compound; space group; system; theory; remark; result
Sb2RhIrO6; P21/c; -; ML-PBEsol+U; without LO-TO splitting; highest-frequency Γ mode without LO–TO splitting 666 cm-1
monoclinic KTa3V2Mo2O19; P21/c; potassium vacancy diffusion, ion charge: 2, path: the easiest; ML-HSE06 on a learned potential's paths; -; activation energy for migration 1.43 eV